sodium manganese niobium oxide Na$_{2}$MnNb$_{2}$O$_{5}$ [R3m], at T = 300 K; ML-r2SCAN+U; heat-capacity-weighted anharmonic linewidth (% of frequency) 1.80
Er$_{2}$(SeO$_{3}$)$_{3}$ [P$\bar{1}$], at T = 300 K; ML-r²SCAN; constant-volume volumetric heat capacity ρc_v 2.14 MJ/(m³ K)
rhodium titanium telluride RhTiTe$_{4}$ [P2/m]; ML-r2SCAN+rVV10; 633 nm reflectance 44.1 %
intermetallic Ba$_{2}$Pt$_{3}$Ga$_{4}$Zn [P$\bar{4}$m2]; ML-r²SCAN; reflectance dip wavelength 509 nm
intermetallic PdCu$_{2}$Ta$_{8}$ [C2/m]; ML-r²SCAN; C$_{abs}$/V of a small sphere in water (400–700 nm) 13.8 μm²/μm³
Sr2Ag2Zn [Immm]; ML-r²SCAN; resistivity–mean free path product (ρλ) 17.6 ×10⁻¹⁶ Ω m²
K$_{3}$Gd$_{2}$HoPo$_{4}$Te$_{2}$ [P2$_{1}$/m]; ML-r2SCAN+rVV10; effective mass of electrons along the crystallographic c axis 1.40 m_e
intermetallic Ti$_{2}$Pd$_{2}$Au$_{3}$ [C2/m]; ML-r²SCAN; imaginary part of the interband dielectric function at 0.5 eV 36.4